Estimates for ideal, clean interfaces

estimated r2SCAN+rVV10 run on orthorhombic PtGe (001) with an orthorhombic Ti6Ge5 (010) overlayer finished: work of separation = 2.81 J/m²
estimated r2SCAN+rVV10 run on hexagonal MnTe (10-10) with a tetragonal BaTiO3 (100) overlayer finished: work of separation = 0.53 J/m²
estimated r2SCAN+rVV10 run on rhombohedral NaRhO2 (0001) with a tetragonal MgGeAs2 (100) overlayer finished: work of separation = 1.2 J/m²
estimated r2SCAN+rVV10 run on La (001)/W2C (101) (ζ-Fe2N type) stack (remark: this method has passed no lab check, and failed one on pairs that react) finished: work of separation = 3.29 J/m²